Surrogate-model predictions

{"compound": "PtS(101) covered by TiAl(001)", "method": "ML-r²SCAN+rVV10", "remark": "this method failed a lab check: work of separation", "work of interfacial separation [J m⁻²]": 3.88}
{"compound": "TiAlN2(001) [rock salt (100)] covered by Pt2Si(112)", "method": "ML-r²SCAN+rVV10", "work of interfacial separation [J m⁻²]": 2.54}
{"compound": "hexagonal C(0001) covered by VTc(111)", "method": "ML-r²SCAN+rVV10", "work of interfacial separation [J m⁻²]": 1.38}
{"compound": "orthorhombic perovskite BaTiO3(100) covered by Pt(111)", "method": "ML-r²SCAN+rVV10", "remark": "this method failed a lab check: work of separation", "work of interfacial separation [J m⁻²]": 1.47}
{"compound": "TiO2(101) [I4_1/amd] covered by CaCl2(010)", "method": "ML-r²SCAN+rVV10", "work of interfacial separation [J m⁻²]": 0.43}
{"compound": "YCuS2(100) covered by Y4C5(010)", "method": "ML-r²SCAN+rVV10", "remark": "this method failed a lab check: work of separation", "work of interfacial separation [J m⁻²]": 1.36}
{"compound": "CaPtO3(110) covered by NbRuSb(110)", "method": "ML-r²SCAN+rVV10", "work of interfacial separation [J m⁻²]": 3.45}
{"compound": "W2C(101) covered by MoSi2(101)", "method": "ML-r²SCAN+rVV10", "work of interfacial separation [J m⁻²]": 4.05}
{"compound": "BaCO3(101) covered by CaTiO3(010)", "method": "ML-r²SCAN+rVV10", "work of interfacial separation [J m⁻²]": 0.95}
{"compound": "P63/mmc V2AlC(0001) on F-43m GaSb(100)", "method": "ML-r²SCAN+rVV10", "remark": "this method failed a lab check: work of separation", "work of interfacial separation [J m⁻²]": 2.97}
{"compound": "NiAl(110) covered by Zr2Ni(211)", "method": "ML-r²SCAN+rVV10", "work of interfacial separation [J m⁻²]": 3.41}
{"compound": "Hf3AlN(021) covered by Ta5B6(010)", "method": "ML-r²SCAN+rVV10", "work of interfacial separation [J m⁻²]": 5.27}
{"compound": "C2/m Sc2Si2O7(010) on I-42m Zr3GeO8(101)", "method": "ML-r²SCAN+rVV10", "work of interfacial separation [J m⁻²]": 1.89}
{"compound": "Te(10-10) covered by HfSiO4(110)", "method": "ML-r²SCAN+rVV10", "work of interfacial separation [J m⁻²]": 0.28}
{"compound": "LaPb3(100) covered by Pt2Te3(0001)", "method": "ML-r²SCAN+rVV10", "work of interfacial separation [J m⁻²]": 1.12}
{"compound": "P-4m2 AlInP2(112) [zincblende (110)] on Pmc21 AlGaN2(100) [wurtzite (11-20)]", "method": "ML-r²SCAN+rVV10", "work of interfacial separation [J m⁻²]": 1.41}
{"compound": "ilmenite-type CaSnO3(01-12) covered by InGaN2(100) [wurtzite (11-20)]", "method": "ML-r²SCAN+rVV10", "work of interfacial separation [J m⁻²]": 2.45}
{"compound": "BaMoO3(100) covered by YGe(001)", "method": "ML-r²SCAN+rVV10", "work of interfacial separation [J m⁻²]": 2.22}
{"compound": "SrCl2(111) covered by cubic GeTe(110)", "method": "ML-r²SCAN+rVV10", "work of interfacial separation [J m⁻²]": 0.27}
{"compound": "P63/mmc NbSe2(0001) on Fm-3m Rh(100)", "method": "ML-r²SCAN+rVV10", "work of interfacial separation [J m⁻²]": 2.19}
{"compound": "NaInSe2(11-20) covered by NiSi(001)", "method": "ML-r²SCAN+rVV10", "remark": "this method failed a lab check: work of separation", "work of interfacial separation [J m⁻²]": 1.17}
{"compound": "GeS(100) covered by Cu3Sn(100)", "method": "ML-r²SCAN+rVV10", "remark": "this method failed a lab check: work of separation", "work of interfacial separation [J m⁻²]": 0.66}
{"compound": "TaB(111) covered by Nb5Se4(110)", "method": "ML-r²SCAN+rVV10", "work of interfacial separation [J m⁻²]": 2.08}
{"compound": "Mo3Si(100) covered by TaAs2(10-1)", "method": "ML-r²SCAN+rVV10", "work of interfacial separation [J m⁻²]": 2.88}